Estimated by a model fitted to DFT

[surrogate HSE06] monoclinic HfO2 in P21/c, interstitial Be next to interstitial O: complex binding energy for Be_i•• + O_i• -> (Be_i-O_i)••• (> 0 is attractive) = -0.38 eV
[estimated HSE06] bixbyite In2O3 in Ia-3, Al on In's site next to Mo on In's site: complex binding energy for Al_In× + Mo_In• -> (Al_In-Mo_In)• (> 0 is attractive) = 0.01 eV
[ML-HSE06] α-quartz silicon(IV) oxide, Sn substitutional on Si next to a vacancy on the O sublattice: complex binding energy for Sn_Si× + V_O•• -> (Sn_Si-V_O)•• (> 0 is attractive) = 1.24 eV
[surrogate HSE06] α-gallium mononitride, Ca substitutional on Ga next to a Sr substitutional on Ga: complex binding energy for neutral pair from neutral constituents (> 0 is attractive) = 0.4 eV
[ML-estimated HSE06] β-trisilicon tetranitride, Te substitutional on N next to Be in an interstitial position: complex binding energy for Te_N• + Be_i× -> (Te_N-Be_i)• (> 0 is attractive) = 0.82 eV
[ML-estimated HSE06] wurtzite aluminium nitride in P63mc, Sn substitutional on Al next to a vacancy on the Al sublattice: complex binding energy for Sn_Al• + V_Al′ -> (Sn_Al-V_Al)× (> 0 is attractive) = 1.05 eV
[estimated HSE06] zinc-blende InP in F-43m, Ga on P's site next to Mg on In's site: complex binding energy for Ga_P•• + Mg_In′ -> (Ga_P-Mg_In)• (> 0 is attractive) = 1.07 eV
[ML-predicted HSE06] diamond (carbon), substitutional Si atom next to vanadium in an interstitial position: complex binding energy for Si_C× + vanadium_i• -> (Si_C-vanadium_i)• (> 0 is attractive) = 0.47 eV